Approximate values: calculated results with some random noise added.

For a system consisting of the Al₀.₇₅In₀.₂₅As/aluminum arsenide interface on a (110) Al₀.₇₅Ga₀.₂₅As substrate, the approximate HSE06+SOC conduction band step from In₀.₂₅Al₀.₇₅As to AlAs is about 0.11 eV.
For F on O's site next to a vacancy of Si in α-quartz SiO2 (P3221) (remark: the host may rearrange around F_O(0)), we find the approximate HSE06 binding energy (neutral pair from neutral constituents, positive if bound) to be about 5.80 eV.
With exchange and correlation described by approximate r2SCAN, the ΔE_seg (In₀.₅Ga₀.₅P bulk → interface) for Sc substituting for Ga or In at the In₀.₅Ga₀.₅P/GaAs(001) interface (1.56 × 10¹⁴ atoms per square centimeter) is 0.1 eV.
The approximate HSE06 value of the binding energy (neutral pair from neutral constituents, positive if bound) for Mg_Ti-Al_Ti in rutile TiO₂ (remark: sensitive to the host's soft mode) is about 0.78 eV.
